β-Al0.25In0.25Ga1.5O3/β-Ga0.5Al1.5O3 heterojunction (substrate: β-Ga2O3(−201)) / an ML model of a dielectric-dependent hybrid + SOC (remark: this method failed a lab check) / electron barrier from the first layer into the second 1.08 eV
SrSnO3/AgNb0.75Ta0.25O3 heterojunction (substrate: Y0.5Bi0.5Ga0.25Lu0.75O3(001)) / an ML model of a dielectric-dependent hybrid + SOC (remark: this method failed a lab check) / electron barrier from the first layer into the second -0.67 eV
β-AlGaO3/β-Al0.5In0.25Ga1.25O3 heterojunction (substrate: β-In0.25Ga1.75O3(001)) / an ML model of a dielectric-dependent hybrid + SOC (remark: this method failed a lab check) / electron barrier from the first layer into the second -0.64 eV
β-In0.5Al0.5GaO3/β-Ga1.5Al0.5O3 heterojunction (substrate: β-Al0.5Ga1.5O3(−201)) / an ML model of a dielectric-dependent hybrid + SOC (remark: this method failed a lab check) / electron barrier from the first layer into the second 0.32 eV
PbGe0.25Zr0.75O3/CsTaO3 heterojunction (substrate: KNb0.75Sb0.25O3(001)) / an ML model of a dielectric-dependent hybrid + SOC (remark: this method failed a lab check) / electron barrier from the first layer into the second -0.17 eV
CaTi0.5Hf0.5O3/NaSbO3 heterojunction (substrate: NaSbO3(001)) / an ML model of a dielectric-dependent hybrid + SOC (remark: this method failed a lab check) / electron barrier from the first layer into the second -2.04 eV
SrZrO3/BaSnO3 on LSAT(001) / an ML model of a dielectric-dependent hybrid + SOC (remark: this method failed a lab check) / electron barrier from the first layer into the second -2.35 eV
β-Ga1.75Al0.25O3/β-Al0.75In0.5Ga0.75O3 heterojunction (substrate: β-Al0.75Ga1.25O3(010)) / an ML model of a dielectric-dependent hybrid + SOC (remark: this method failed a lab check) / electron barrier from the first layer into the second -0.38 eV
β-Al1.25In0.5Ga0.25O3/β-In0.25Al0.75GaO3 heterojunction (substrate: β-Ga2O3(−201)) / an ML model of a dielectric-dependent hybrid + SOC (remark: this method failed a lab check) / electron barrier from the first layer into the second -0.11 eV
KNbO3/Ba0.5Sr0.5Hf0.75Ti0.25O3 heterojunction (substrate: Sr0.5Pb0.5SnO3(001)) / an ML model of a dielectric-dependent hybrid + SOC (remark: this method failed a lab check) / electron barrier from the first layer into the second 1.45 eV
β-Al1.25In0.25Ga0.5O3/β-AlGa0.5In0.5O3 heterojunction (substrate: β-Al0.25In0.25Ga1.5O3(−201)) / an ML model of a dielectric-dependent hybrid + SOC (remark: this method failed a lab check) / electron barrier from the first layer into the second -0.39 eV
β-Al0.5In0.25Ga1.25O3/β-Al1.5In0.25Ga0.25O3 heterojunction (substrate: β-Al0.5Ga1.5O3(010)) / an ML model of a dielectric-dependent hybrid + SOC (remark: this method failed a lab check) / electron barrier from the first layer into the second 0.76 eV
NaNbO3/CaTi0.25Zr0.75O3 heterojunction (substrate: K0.5Ag0.5NbO3(001)) / an ML model of a dielectric-dependent hybrid + SOC (remark: this method failed a lab check) / electron barrier from the first layer into the second 1.37 eV
Ba0.5Sr0.5TiO3/Sr0.5Pb0.5TiO3 on SrZr0.75Ge0.25O3(001) / an ML model of a dielectric-dependent hybrid + SOC (remark: this method failed a lab check) / electron barrier from the first layer into the second 0.03 eV
NaSbO3/SrHfO3 on SrTiO3(001) / an ML model of a dielectric-dependent hybrid + SOC (remark: this method failed a lab check) / electron barrier from the first layer into the second 3.48 eV
BaHf0.75Zr0.25O3/LaInO3 heterojunction (substrate: Ba0.5Sr0.5ZrO3(001)) / an ML model of a dielectric-dependent hybrid + SOC (remark: this method failed a lab check) / electron barrier from the first layer into the second -0.40 eV
β-Al0.25Ga1.75O3/β-Ga2O3 on β-Al0.5In0.5GaO3(001) / an ML model of a dielectric-dependent hybrid + SOC (remark: this method failed a lab check) / electron barrier from the first layer into the second -0.18 eV
β-In0.25Ga1.75O3/β-AlIn0.5Ga0.5O3 on β-Al1.5In0.25Ga0.25O3(001) / an ML model of a dielectric-dependent hybrid + SOC (remark: this method failed a lab check) / electron barrier from the first layer into the second 0.27 eV
KNb0.5Ta0.5O3/KSbO3 heterojunction (substrate: SrSnO3(001)) / an ML model of a dielectric-dependent hybrid + SOC (remark: this method failed a lab check) / electron barrier from the first layer into the second -2.07 eV
Ba0.5Pb0.5Hf0.25Ti0.75O3/Pb0.5Sr0.5SnO3 heterojunction (substrate: BiSc0.75In0.25O3(001)) / an ML model of a dielectric-dependent hybrid + SOC (remark: this method failed a lab check) / electron barrier from the first layer into the second 0.40 eV
PbTiO3/NaNbO3 on SrTiO3(001) / an ML model of a dielectric-dependent hybrid + SOC (remark: this method failed a lab check) / electron barrier from the first layer into the second -0.19 eV
β-Al1.25In0.5Ga0.25O3/β-Al1.5Ga0.5O3 on β-Al0.75Ga1.25O3(010) / an ML model of a dielectric-dependent hybrid + SOC (remark: this method failed a lab check) / electron barrier from the first layer into the second 1.22 eV
Ba0.5Sr0.5TiO3/K0.5Ag0.5TaO3 on Sr0.5Pb0.5HfO3(001) / an ML model of a dielectric-dependent hybrid + SOC (remark: this method failed a lab check) / electron barrier from the first layer into the second 0.24 eV
Y0.5Bi0.5InO3/LaAl0.75In0.25O3 on YInO3(001) / an ML model of a dielectric-dependent hybrid + SOC (remark: this method failed a lab check) / electron barrier from the first layer into the second 1.13 eV